Rough figures, taken from calculations and perturbed at random

beta-Si3N4 (P63/m), Al on Si's site next to a vacancy of N by approximate hybrid DFT (HSE06) -> E(0/2+) - E_VBM 0.89 eV
corundum (Al2O3), O-H pair (O_i–H_i) by approximate hybrid DFT (HSE06) -> E(+/2+) - E_VBM 0.59 eV
diamond (C), Mg-As pair (Mg_C–As_C) by approximate hybrid DFT (HSE06) -> E(0/+) - E_VBM 2.44 eV
rhombohedral LaAlO3 (R-3c, No. 167), Mg-Mg pair (Mg_Al–Mg_Al) by approximate hybrid DFT (HSE06) (remark: the host may rearrange around Mg_Al–Mg_Al(+2); the host may rearrange around Mg_Al–Mg_Al(+1)) -> E(+/2+) - E_VBM 0.73 eV